Estimated by a model fitted to DFT

formula, method, remark, work of separation W_sep [J m⁻²]
L12 CuAu3(111)/fcc Ag(100) stack, surrogate r²SCAN+rVV10, -, 2.32
cubic PdCu3(110)/antiperovskite Ti3AlN(110) stack, surrogate r²SCAN+rVV10, -, 4.16
cubic TaN(100)/tetragonal HfSiS(001) stack, surrogate r²SCAN+rVV10, -, 1.34
orthorhombic AuSn4(010)/tetragonal V5Si3(100) stack, surrogate r²SCAN+rVV10, -, 2.8
orthorhombic Ca2Sn(100)/hexagonal GaN(10-10) stack, surrogate r²SCAN+rVV10, -, 1.69
Pa-3 PdSb2(110) on F-43m YNiSb(110), surrogate r²SCAN+rVV10, this method failed a lab check: work of separation, 2.03
hexagonal Mg(0001)/hexagonal TaSi2(0001) stack, surrogate r²SCAN+rVV10, -, 2.14
Im-3m Ta(110) on Im-3m Na(100), surrogate r²SCAN+rVV10, -, 1.18